Estimates, from a fitted model

For each compound: ML-estimated formation enthalpy [eV/atom]; ML-estimated Debye temperature [K]
RbScGeSe3: -1.3 203
manganese arsenide MnAs3: -0.18 318
iron manganese selenide Fe0.6Mn2.4Se4: -0.64 242
Ce0.5Ho0.5O1.75 (Ia-3): -3.8 412
Ge0.74Sn0.26: 0.02 302
Sn2OI2: -0.9 134
CuCrSe2.8O1.2: -0.72 263
FeHBr4: -0.59 135
magnesium phosphide Mg3P: -0.45 452
HfAl2.41Zn0.59 intermetallic: -0.44 422
calcium molybdenum sulfide CaMoS4: -1.1 261
Gd3Bi11 intermetallic: -0.45 124
BaIn2 intermetallic: -0.50 193
MgN6 (magnesium diazide): 0.21 390
potassium oxide K11O3: -0.75 145
CdC2: 0.65 300
Pt0.83Rh0.17 intermetallic: 0.02 253
FY: -2.9 356
Co2Pt intermetallic: -0.10 351
LiAlH2CO5: -2.1 549
AlHg2SbBr4: -0.77 118
cadmium copper oxide Cd0.9Cu0.1O: -1.2 317
SrLaMoIO5: -2.7 270
barium tin nitride Ba5Sn2N6 (C2/c): -0.65 252
La6MnZn6O16: -2.8 395
HfAl1.2Zn1.8 intermetallic (Pm-3m): -0.42 383
dysprosium iodide DyI5 (C2/m): -1.0 98.8
S2C2: 0.37 137
Si5Co2: -0.31 618
manganese sulfide Mn3S4: -0.9 318
cesium fluoride CsF2: -2.0 143
AuI3 (gold(III) iodide): -0.06 104